Estimates, from a fitted model

# ML-estimated highest phonon frequency [cm-1]; ML-estimated bulk modulus B [GPa]; ML-estimated energy of formation [eV/at.]; ML-estimated average atomic volume [Å³]
YInSe2O 492 66 -1.95 22
BaAlFO2 668 108 -3.68 13.7
NiGePdSeO6 880 65 -1.22 12.6
Sr3MgRu2O9 766 132 -2.35 12.5
Rb2CdBr4 174 13.7 -1.67 37
P2Au2 429 62 -0.08 20
KHg2PO4 987 42.5 -1.74 16.8
Al4Fe5Te8Ir2 366 46.8 -0.38 22
Al4In2O9 789 200 -2.91 10.3
Cd4HgRu6O14 651 179 -1.14 12.1
NaPr2AsO6 (P21/c, #14) 757 111 -2.88 13.0
TiN12 2421 10.8 0.39 15.5
Sr2CaSO6 (P21/c, #14) 1006 103 -2.84 13.4
NaCBrO 1756 14.2 -1.20 21
HfBr4 260 11.7 -1.58 33
LiFeAs0.04Sb0.96 321 51 -0.34 17.6
Y2MnCoTe6 212 44.4 -0.92 27
CoGa2S4 430 43.4 -0.85 19.9
ZnSiSe3 512 38.8 -0.70 24
KNi2Ag 291 45.2 0.14 22
YbS6AgF2 579 28.6 -1.10 20
Sb0.6P0.4In 310 57 -0.21 30
DyTiSb2 219 77 -0.91 24
cadmium germanium nitride 809 164 -0.13 13.1
ScSiFe 380 128 -0.68 15.1
Ga2Fe3Br9O30 897 38.8 -0.43 14.7
CeZnSb4As2 206 56 -0.45 26
Ba2Yb2Si4O13 1071 98 -3.45 13.9
BaPtO3 617 90 -1.79 14.8
Ba2KIO6 722 79 -2.06 16.1
Y5Bi2.99Pd0.01 176 64 -0.90 29
lithium tetrahydrogallate (Fm-3m, #225) 1877 10.8 -0.14 11.6